# Values estimated by a neural network for possibly hypothetical materials (not simulated directly)

[ML-r2SCAN with HSE06 band edges] BaSb2O6 [P-31m], N on O's site, in the growth that favours it most (remark: further charges may be stable): formation energy with Fermi level at valence band top (charge -1) = 6.49 eV
[ML-r2SCAN+rVV10 with HSE06 band edges] GeTe [R3m], F on Te's site, in the growth that favours it most (remark: further charges may be stable): formation energy with Fermi level at valence band top (charge -1) = 2.16 eV
[ML-r2SCAN+rVV10 with HSE06 band edges] Zn4TeSe3 [R3m], O on Te's site, in the growth that favours it most (remark: further charges may be stable): formation energy with Fermi level at valence band top (charge -1) = 2.33 eV
[ML-r2SCAN with HSE06 band edges] AlGa3P4 [No. 121], Ga-site Bi (BiGa), at the chemical potential limit most favorable to the defect (remark: further charges may be stable): formation energy with Fermi level at valence band top (charge -1) = 4.13 eV
[ML-r2SCAN with HSE06 band edges] Li2BeSnS4 [I-42m], Li on Be's site, in the growth that favours it most (remark: further charges may be stable): formation energy with Fermi level at valence band top (charge -1) = 1.99 eV
[ML-r2SCAN with HSE06 band edges] ZrCdAg2S4 [No. 82], Zr-site Ta (TaZr), at the chemical potential limit most favorable to the defect (remark: further charges may be stable): formation energy with Fermi level at valence band top (charge -1) = 3.63 eV
[ML-r2SCAN with HSE06 band edges] yttrium orthovanadate [No. 88], O interstitial (O_i), at the chemical potential limit most favorable to the defect (remark: further charges may be stable): formation energy with Fermi level at valence band top (charge -1) = 5.96 eV
[ML-r2SCAN with HSE06 band edges] InSiO3 [No. 162], H interstitial (H_i), at the chemical potential limit most favorable to the defect (remark: further charges may be stable): formation energy with Fermi level at valence band top (charge -1) = 5.67 eV